Compound  Space group  Functional  Estimated Eg [eV]
SrReCoC₂  I4̄m2, #119  ML-DFT-HSE06  0.00
Zr₃InAg₃Bi₂S₁₂  P1̄, #2  ML-DFT-HSE06  1.71
La₂O₃  R3̄c, #167  ML-G0W0 with spin-orbit coupling  5.65
BiCa2GaO6  Pc  ML-DFT-HSE06  2.87
Ca2SnO4  P4122  ML-DFT-HSE06  4.70
Li₃Lu₅Ag₂S₁₀  R3̄m, #166  ML-DFT-HSE06  2.78
SrReO₄F  C2/m, #12  ML-DFT-HSE06  5.58
Mg3AlBiPRh5  C2/m  ML-DFT-HSE06  0.00
ZnCd₂Te₃  Cc, #9  ML-DD-RSH-CAM with spin-orbit coupling  1.86
Sr₇Y₆Ga₃O₂₂  Fmm2, #42  ML-DFT-HSE06  0.43
In7BSe20  Cm  ML-G0W0 with spin-orbit coupling  1.82
C₁₁H₁₂N₄S₂  P1̄, #2  ML-DFT-HSE06  3.29
Ti₁₂H₂₉  C2/m, #12  ML-DFT-HSE06  0.00
Ag4TeSe2  C2/m  ML-DD-RSH-CAM with spin-orbit coupling  0.29
Ra₂AuTaO₆  Pm, #6  ML-DFT-HSE06  2.85
CaNbF₇  P2₁/m, #11  ML-DFT-HSE06  6.73
NaInCl₄  C2/m, #12  ML-DFT-HSE06  4.57
Cu2HgSiS4  Pmn21  ML-DD-RSH-CAM with spin-orbit coupling  2.07
C12H8Ag2FeN8  C2/c  ML-DFT-HSE06  3.52
B₁₃H₈AuN₃S₂  C2, #5  ML-DFT-HSE06  2.69
CsTe2S4  P21/c  ML-DFT-HSE06  1.59
ZnIBr  P3m1, #156  ML-DFT-HSE06  3.62
BaGeS3  C2/m  ML-DFT-HSE06  3.11
Fe8Ta6O27F  P1  ML-DFT-HSE06  1.60
NbS₅  Cmcm, #63  ML-DFT-HSE06  0.00
CaAl₂ZrTe₆  C2/m, #12  ML-HSE06 with spin-orbit coupling  0.94
AgAu₂Sc₂InO₆  C2/m, #12  ML-DFT-HSE06  2.35
CdAl₂SnSb₄  I4̄, #82  ML-HSE06+D3  0.87
CaPtIn  F4̄3m, #216  ML-DFT-HSE06  0.00
Li₅Zn₂N₃  R3m, #160  ML-DD-RSH-CAM with spin-orbit coupling  2.29
TePtPb₆I₂Cl₂O₈  P1, #1  ML-DFT-HSE06  2.54
Ga₄Al₂O₉  P3̄c1, #165  ML-DD-r2SCANH with spin-orbit coupling  6.96